CaAgSbTe3 (space group P21/m), O on Te's site | ML-DD-RSH-CAM (remark: further charges may be stable) | transition level ε(-/0) measured from the VBM: 0.9 eV